sodium deposited on aluminum nitride (0001̄) was studied in ML-DFT (r2SCAN), where its γ_int equals 1.9 J m-2.

hafnium carbide deposited on aluminum phosphide (001) was studied in ML-DFT (r2SCAN), where its γ_int equals 1.1 J m-2.

iron monoaluminide deposited on cadmium telluride (110) was studied in ML-DFT (r2SCAN), where its γ_int equals 1.0 J m-2.

MoNi₃ deposited on 4H-SiC(0001) was studied in ML-DFT (r2SCAN), where its γ_int equals 1.4 J m-2.

TiCr₂ deposited on F-terminated diamond(111) was studied in ML-DFT (r2SCAN), where its γ_int equals -3.6 J m-2.

LaPt₅ deposited on H-terminated diamond(100) was studied in ML-DFT (r2SCAN), where its γ_int equals 1.6 J m-2.

Within ML-DFT (r2SCAN), barium monosilicide deposited on aluminum antimonide (001) is found to have a γ_int of -0.5 J m-2.

Within ML-DFT (r2SCAN), CuS2 on GaSb(001) is found to have a γ_int of -0.3 J m-2.